* ordered Ag$_{2}$Te$_{0.5}$S$_{2.5}$ (No. 8), (20$\bar{1}$) surface: ML-r2SCAN+rVV10 surface energy per unit area 0.38 J/m^2
* Gd$_{3}$Y$_{13}$O$_{23}$ (No. 1), (1$\bar{3}$1) surface: ML-r2SCAN meta-GGA surface energy per unit area 1.06 J/m^2